Output of a DFT surrogate for real and hypothetical materials (not simulated directly)

According to ML-r²SCAN, Y3MgAlS7 (space group P6_3, #173) has a universal elastic anisotropy (AU) of 0.08.
According to ML-r²SCAN, Y2Ni3RhSb4 (space group P-4m2, #115) has an imaginary part of the interband dielectric function at 1 eV of 29.
According to ML-r²SCAN, Sr3MgCu4O8 (space group Pmmm, #47) has an E(VB) − E(VB−1) in the spin channel of the valence-band maximum of 0.02 eV.
At the ML-HSE level, Na2Zn3GeP4 (space group Cm) shows a predicted lowest direct bandgap including spin-orbit interaction of 0.5 eV.